Estimated by a model fitted to DFT

AuCu3-type TmIn3(110) on a tetragonal MnAl(201) substrate | ML-estimated r²SCAN+rVV10 | interfacial work of separation 2.2 J m-2
α-Ta(100) on a cubic BAs(110) substrate | ML-estimated r²SCAN+rVV10 (remark: this method failed a lab check: work of separation) | interfacial work of separation 3.16 J m-2
Pu2C3-type Y2C3(110) on a tetragonal BaTiO3(100) substrate | ML-estimated r²SCAN+rVV10 (remark: this method failed a lab check: work of separation) | interfacial work of separation 3.02 J m-2
K(110)/LaPO4(001) (monazite structure) stack | ML-estimated r²SCAN+rVV10 (remark: this method failed a lab check: a work of adhesion's change between two substrates) | interfacial work of separation 0.61 J m-2
α-Al(100) on a rhombohedral KLaTe2(0001) substrate | ML-estimated r²SCAN+rVV10 (remark: this method failed a lab check: work of separation) | interfacial work of separation 0.23 J m-2
Pm-3m YMg(100) on Pmn21 Cu2MgSiS4(010) | ML-estimated r²SCAN+rVV10 (remark: this method failed a lab check: work of separation) | interfacial work of separation 2.59 J m-2
hexagonal Pt2Ge(11-21) on a tetragonal CoPt(100) substrate | ML-estimated r²SCAN+rVV10 | interfacial work of separation 3.7 J m-2
fcc Pb(111) on a cubic Mo3Ga(111) substrate | ML-estimated r²SCAN+rVV10 | interfacial work of separation 2.67 J m-2
L12 ThRh3(111) on a cubic NdB6(111) substrate | ML-estimated r²SCAN+rVV10 | interfacial work of separation 3.83 J m-2
Sr(001)/MgO(001) (rock salt structure) stack | ML-estimated r²SCAN+rVV10 (remark: this method failed a lab check: a work of adhesion's change between two substrates) | interfacial work of separation 0.24 J m-2
face-centered cubic Ag(110) on a tetragonal Hf3Si2(110) substrate | ML-estimated r²SCAN+rVV10 | interfacial work of separation 2.99 J m-2
tetragonal Ni3P(110) on a rhombohedral NaScO2(10-14) substrate | ML-estimated r²SCAN+rVV10 (remark: this method failed a lab check: work of separation) | interfacial work of separation 0.85 J m-2
Fm-3m NdTe(100) on I4/m Nb5Se4(100) | ML-estimated r²SCAN+rVV10 | interfacial work of separation 0.54 J m-2
cubic GaAs(111)A on a trigonal BaMg2As2(0001) substrate | ML-estimated r²SCAN+rVV10 | interfacial work of separation 0.95 J m-2
cementite-type Cr3C(001) on an α-CdP2(010) substrate | ML-estimated r²SCAN+rVV10 (remark: this method failed a lab check: work of separation) | interfacial work of separation 2.39 J m-2
cubic AlSb(110) on a chalcopyrite AgGaTe2(101) substrate | ML-estimated r²SCAN+rVV10 | interfacial work of separation 0.73 J m-2
cubic TiRu(111) on a cubic NbC(100) substrate | ML-estimated r²SCAN+rVV10 | interfacial work of separation 3.39 J m-2
P63/mmc Ru(10-10) on R-3m Ca2PI(0001) | ML-estimated r²SCAN+rVV10 (remark: this method failed a lab check: work of separation) | interfacial work of separation 0.84 J m-2
tetragonal Zr2Si(001) on a cubic PbS(100) substrate | ML-estimated r²SCAN+rVV10 (remark: this method failed a lab check: work of separation) | interfacial work of separation 2.88 J m-2
Al(111)/MoC(10−11) (tungsten carbide structure) stack | ML-estimated r²SCAN+rVV10 (remark: this method has passed no lab check, and failed one on pairs that react) | interfacial work of separation 3.36 J m-2
monoclinic CuAl(10-1) on a cubic ZrIr3(100) substrate | ML-estimated r²SCAN+rVV10 | interfacial work of separation 5.45 J m-2
β′-TaRu(101) on a monoclinic Ga2Se3(010) substrate | ML-estimated r²SCAN+rVV10 (remark: this method failed a lab check: work of separation) | interfacial work of separation 2.15 J m-2
antifluorite Ir2P(110) on a fluorite-type NiSi2(111) substrate | ML-estimated r²SCAN+rVV10 | interfacial work of separation 3.04 J m-2
hexagonal MoS2(0001) on an orthorhombic Ca2SnO4(010) substrate | ML-estimated r²SCAN+rVV10 | interfacial work of separation 0.57 J m-2